MnZrN2 (P3m1, no. 156) by ML-r2SCAN => tensile modulus 201 GPa
Be2IrO4 (I-42d, no. 122) by ML-r²SCAN+U and HSE06 => elastic tensor component C66 97.0 GPa
Y13Ge4Se9 (P-1, no. 2) by ML-r2SCAN => average speed of sound 3.26 km/s
RbGa(NH2)4 (P4/n, no. 85) by ML-r2SCAN => elastic tensor component C12 12 GPa